Approximate values from a learned model (not simulated directly).

[ML-HSE06 + spin-orbit coupling] junction between Al0.5625Ga0.4375As0.625Sb0.375 and In0.75Ga0.25As0.5P0.5, pseudomorphic on InP(001) (remark: this method failed a lab check): valence-band offset (first layer minus the second layer) = 0.29 eV
[ML-r2SCAN+U+rVV10] fairfieldite (Ca2Mn(PO4)2·2H2O): conduction-band effective mass = 0.51 m_0